These notes report only estimates from a machine-learned model of what the named methods would give, not calculations or measurements. Some random noise has been added.

Here the relaxed interfacial work of separation for the Na(110)/Al2O3(0001) (corundum structure) junction incorporating 6.1 atoms of S per square nanometre (remark: not checked against measurements) is given by estimated r2SCAN as 1.46 J/m2.
Next is the Sn(100)/YF3(001) (β-YF3 structure) interface with N at 3/4 monolayer coverage (remark: this method failed a lab check: a work of adhesion's change between two substrates), where estimated r2SCAN+rVV10 puts the film-substrate work of separation (including relaxation, with the impurity remaining on the surface where it is more stable) at 0.39 J/m².
In estimated r2SCAN+rVV10, the film-substrate work of separation (including relaxation, with the impurity remaining on the surface where it is more stable) associated with Al(001) on MgO(001) (rock salt structure) with Si at 5.1 atoms per nm² between them (remark: this method failed a lab check: a work of adhesion's change between two substrates) is 0.5 J/m2.
System: Co(0001) deposited over Zr at a coverage of 1/3 ML on WSi2(001) (molybdenum disilicide structure) (remark: this method has passed no lab check, and failed one on pairs that react); functional: estimated r2SCAN+rVV10; interfacial work of separation: 2.9 J/m2.
The work of separation (relaxed, with the impurity staying on whichever surface gives the lower energy) for the interface between Re(0001) and PdSi(011) (MnP structure) containing a sheet density of 8.9e14 O atoms per cm² (remark: not checked against measurements), according to estimated r2SCAN, is 1.0 J/m2.
With exchange and correlation described by estimated r2SCAN, the relaxed work of separation (impurity left on the energetically preferred surface) for the Al(111)/C49-type TiSi2(010) interface with 1.0e15 atoms/cm² of N (remark: not checked against measurements) is 0.8 J/m².
Property: work of separation after relaxation; system: the Pt(111)/WO3(010) (monoclinic tungsten trioxide structure) stack with 0.80 ML of Cr between the layers (remark: this method failed a lab check: a work of adhesion's change between two substrates); estimated r2SCAN+rVV10 value: about 1.7 J/m².
If you need the work of separation after relaxation for a layer of Ag(001) on a substrate of rutile-type SnO2(101) with 12.9 atoms/nm² of C sandwiched between them (remark: not checked against measurements), estimated r2SCAN gives 0.3 J/m2.
Within the estimated r2SCAN+rVV10 approximation, the relaxed adhesion energy (work per area to split the interface, minimized over which surface keeps the impurity) for TiAl(101) in contact with rutile-type IrO2(100) across an interface containing O impurities at 5.7e14 cm⁻² (remark: this method has passed no lab check, and failed one on pairs that react) takes the value 4.40 J/m².
Method: estimated r2SCAN+rVV10; property: relaxed adhesion energy (work per area to split the interface, minimized over which surface keeps the impurity); structure: NiAl(110) bonded to TaB(111) (CrB structure) with 8.2e14 Si atoms per square centimetre in between (remark: this method has passed no lab check, and failed one on pairs that react); value: 2.21 J/m2.
For reference, the estimated r2SCAN relaxed work of separation (impurity left on the energetically preferred surface) for RuAl(110) in contact with ZrO2(111) (baddeleyite structure) across an interface containing 1.0e15 atoms/cm² of Mg (remark: not checked against measurements) is 1.3 J/m2.
Modelling RuAl(110) in contact with TiC(001) (rock salt structure) across an interface containing H at 0.58 monolayer coverage (remark: this method has passed no lab check, and failed one on pairs that react) with estimated r2SCAN+rVV10, one finds that the film-substrate work of separation (including relaxation, with the impurity remaining on the surface where it is more stable) is 1.6 J/m².
We report the estimated r2SCAN work of separation after relaxation for the Ta(110)/Sc2O3(110) (bixbyite structure) boundary decorated with 7.3 atoms/nm² of O (remark: not checked against measurements) as 0.86 J/m².
